A fitted model's guesses (not calculations):

Compound, Space group, Theory, Result
tetragonal Se10Zn11, #115, ML-r2SCAN, electronic permittivity by r2SCAN 6.69
triclinic CaCu2HfK2S5, #2, ML-HSE06, electronic permittivity 5.28
SrYAgSe3, Cmcm, ML-r2SCAN, electronic permittivity by r2SCAN 6.67
tetragonal Ba3O5Ti, #140, ML-r2SCAN, electronic permittivity by r2SCAN 3.92
orthorhombic AlGaLi2Te4, #33, ML-r2SCAN, electronic permittivity by r2SCAN 6.03
monoclinic Ga4Mg10Ni5O21, #6, ML-r2SCAN, electronic permittivity by r2SCAN 3.79
monoclinic Cl2CoGe4H8O2, #15, ML-r²SCAN+rVV10 and HSE06, electronic permittivity 3.48
rhombohedral oxygen, #148, ML-r2SCAN, electronic permittivity by r2SCAN 2.85
monoclinic AsLa3S12SbY3, #11, ML-r²SCAN and r²SCAN+rVV10, electronic permittivity 8.2
orthorhombic As4Ga4SZn, #44, ML-r2SCAN, electronic permittivity 10.1
orthorhombic BeCaO5Y2, #62, ML-r2SCAN, electronic permittivity by r2SCAN 3.93
Ti8Si3GeO24, Pmc21, ML-r²SCANh, electronic permittivity 4.30
trigonal AcCoO6Tc, #149, "ML-HSE06, on the structure from r²SCAN+U", electronic permittivity 5.56
Ba3O2(O2), Imm2, ML-r2SCAN, electronic permittivity by r2SCAN 3.71
monoclinic AlNa3Te3, #14, ML-r2SCAN, electronic permittivity by r2SCAN 4.75
BaF2, Fm-3m, ML-HSE06, electronic permittivity 2.19
triclinic ferric molybdate, #2, ML-HSE06, electronic permittivity 3.83
monoclinic CaF18Mg2Mn6, #15, ML-r²SCAN+U and HSE06, electronic permittivity 2.18
double perovskite Ca2MgO6Te, -, ML-r2SCAN, electronic permittivity 3.45
triclinic AuO6Yb3, #1, ML-r2SCAN, electronic permittivity by r2SCAN 5.24
monoclinic C5H4NBr3, #12, ML-r2SCAN, electronic permittivity by r2SCAN 3.31
orthorhombic AlGaGeO5, #58, ML-HSE06, electronic permittivity 2.99
monoclinic neodymium(III) oxide, #12, ML-HSE06, electronic permittivity 4.10
CrSBr, P-1, ML-r2SCAN, electronic permittivity by r2SCAN 6.60